A fitted model's guesses for real and hypothetical materials.

C₁₀H₈N₄O₂ in P2₁/c, H self-interstitial by ML-DD-RSH-CAM (remark: further charges may be stable) → ε(-1/0) − E_v 3.42 eV
Cd2O(SiN2) in R-3m, N vacancy by ML-r2SCAN with HSE06 band edges (remark: further charges may be stable) → ε(-1/0) − E_v 2.02 eV
Pd₃Ta₂Se₈ in Pbam, H at an interstitial site by ML-DD-RSH-CAM (remark: further charges may be stable) → ε(-1/0) − E_v 1.12 eV
zirconium dioxide in P2₁/c, Ti substitutional on Zr by ML-HSE06 hybrid DFT (remark: further charges may be stable) → ε(-1/0) − E_v 3.81 eV
Ga₂CaGeN₄ in I4̄2m, vacancy on the Ge sublattice by ML-r2SCAN with HSE06 band edges (remark: further charges may be stable) → ε(-1/0) − E_v 2.27 eV
BaBiScO6 in P-31c, Pt on Bi's site by ML-HSE06 hybrid DFT (remark: further charges may be stable) → ε(-1/0) − E_v 1.70 eV
Ga₄Al₁₁P₁₅ in Pc, Mg substitutional on Al by ML-r2SCAN with HSE06 band edges (remark: further charges may be stable) → ε(-1/0) − E_v 0.15 eV
ZnLiNaTe₂ in P2/m, vacancy on the Li sublattice by ML-r2SCAN with HSE06 band edges (remark: further charges may be stable) → ε(-1/0) − E_v 0.19 eV
Mg3P2 in Ia-3, Si on P's site by ML-HSE06 hybrid DFT (remark: further charges may be stable) → ε(-1/0) − E_v 1.00 eV
o-hafnia in Pca2₁, Lu substitutional on Hf by ML-HSE06 hybrid DFT (remark: further charges may be stable) → ε(-1/0) − E_v 0.59 eV
ZrNa₄S₄ in P4₂/nmc, vacancy on the Zr sublattice by ML-r2SCAN with HSE06 band edges (remark: further charges may be stable) → ε(-1/0) − E_v 2.54 eV
Ga₂VAgS₄ in I4̄, vacancy on the S sublattice by ML-r2SCAN with HSE06 band edges (remark: further charges may be stable) → ε(-1/0) − E_v 1.20 eV
sinoite (disilicon dinitride oxide), As substitutional on Si by ML-HSE06 hybrid DFT (remark: further charges may be stable) → ε(-1/0) − E_v 3.71 eV
Np₂MgK₂Se₆ in C2/m, N substitutional on Se by ML-DD-RSH-CAM (remark: further charges may be stable) → ε(-1/0) − E_v 1.38 eV
yttrium scandate in P6₃cm, Cr substitutional on Sc by ML-r2SCAN with HSE06 band edges (remark: further charges may be stable) → ε(-1/0) − E_v 4.08 eV
RhInSr₃O₆ in R3̄c, Mg substitutional on In by ML-HSE06 hybrid DFT (remark: further charges may be stable) → ε(-1/0) − E_v 0.66 eV
Sn₁₅Ge₅Te₄Se₁₆ in P1̄, N substitutional on Se by ML-HSE06 hybrid DFT (remark: further charges may be stable) → ε(-1/0) − E_v 0.00 eV
BiMgBaF in P4/nmm, Sb substitutional on Bi by ML-DD-RSH-CAM (remark: further charges may be stable) → ε(-1/0) − E_v 1.78 eV
bismuth(III) selenide in Pnma, vanadium substitutional on Bi by ML-r2SCAN+rVV10 with HSE06 band edges (remark: further charges may be stable) → ε(-1/0) − E_v 0.98 eV
scandium oxychloride in Pmmn, I substitutional on O by ML-r2SCAN+rVV10 with HSE06 band edges (remark: further charges may be stable) → ε(-1/0) − E_v 4.57 eV
BeAl2S4 in R-3m, Be on Al's site by ML-DD-RSH-CAM (remark: further charges may be stable) → ε(-1/0) − E_v 0.85 eV
KNaTeO3 in P-3, Tb on Te's site by ML-r2SCAN with HSE06 band edges (remark: further charges may be stable; 4f levels left out) → ε(-1/0) − E_v 2.72 eV
Zn₃Cu₆As₄S₁₂ in R3, Li substitutional on Zn by ML-r2SCAN with HSE06 band edges (remark: further charges may be stable) → ε(-1/0) − E_v 0.05 eV
BaTeSe₃ in P6₃/m, As substitutional on Se by ML-r2SCAN+rVV10 with HSE06 band edges (remark: further charges may be stable) → ε(-1/0) − E_v 0.68 eV